Estimates for ideal, clean interfaces

HfO2(010) [Pbca] with a La2SiO5(100) overlayer | surrogate r²SCAN+rVV10 | work of separation W_sep: 1.79 J/m2
LaOCl(001) with a LaS(100) overlayer | surrogate r²SCAN+rVV10 (remark: this method failed a lab check: work of separation) | work of separation W_sep: 0.9 J/m2
AgTaF6(001) with a Nb4O5(100) overlayer | surrogate r²SCAN+rVV10 (remark: this method failed a lab check: work of separation) | work of separation W_sep: 1.71 J/m2
Pm-3m KZnF3(100) on F-43m SiGe(110) | surrogate r²SCAN+rVV10 | work of separation W_sep: 0.91 J/m2
C2/c LiTa3O8(110) on I-42d SiO2(110) | surrogate r²SCAN+rVV10 | work of separation W_sep: 1.11 J/m2
TlBiTe2(0001) with a Fe(110) overlayer | surrogate r²SCAN+rVV10 (remark: this method failed a lab check: work of separation) | work of separation W_sep: 0.68 J/m2
CoSi(100) with a LiGa(110) overlayer | surrogate r²SCAN+rVV10 | work of separation W_sep: 2.07 J/m2
ZnGeP2(101) with a Ti3AlC2(0001) overlayer | surrogate r²SCAN+rVV10 (remark: this method failed a lab check: work of separation) | work of separation W_sep: 3.16 J/m2
CaZrO3(100) with a NbIr(100) overlayer | surrogate r²SCAN+rVV10 (remark: this method failed a lab check: work of separation) | work of separation W_sep: 2.36 J/m2
GaP(110) with a Pt(100) overlayer | surrogate r²SCAN+rVV10 (remark: this method failed a lab check: work of separation) | work of separation W_sep: 3.67 J/m2
ZrRu(110) with a WSi2(001) overlayer | surrogate r²SCAN+rVV10 | work of separation W_sep: 4.59 J/m2
ScPtSb(100) with an InAs(100) overlayer | surrogate r²SCAN+rVV10 | work of separation W_sep: 1.94 J/m2
FePt(001) with an AuZn(100) overlayer | surrogate r²SCAN+rVV10 | work of separation W_sep: 4.06 J/m2
NdAlO3(01-12) with a CrB4(101) overlayer | surrogate r²SCAN+rVV10 (remark: this method failed a lab check: work of separation) | work of separation W_sep: 1.78 J/m2
P-3m1 PtSe2(0001) on Pm-3m ThRh3(111) | surrogate r²SCAN+rVV10 | work of separation W_sep: 1.89 J/m2
GdAlO3(100) with an InNbO4(110) overlayer | surrogate r²SCAN+rVV10 | work of separation W_sep: 1.95 J/m2